Rough figures, taken from calculations and perturbed at random

baddeleyite-type hafnia, sulfur–nitrogen complex (S_{O}–N_{i}) by approximate DFT-HSE06 (remark: S_O–N_i(-1) can rearrange into a lower defect; S_O–N_i(-3) may not be converged; S_O–N_i can rearrange into a lower defect; a level of S_O–N_i may be missing) -> trap level Et − Ev (-1/-3) 4.04 eV